Estimated by a model fitted to DFT

{"formula": "B2 TbZn(111)/α-W(110)", "xc": "estimated r2SCAN+rVV10", "work of separation [J m-2]": 3.65}
{"formula": "hexagonal HfB2(10-11)/hexagonal TaSi2(0001)", "xc": "estimated r2SCAN+rVV10", "work of separation [J m-2]": 3.81}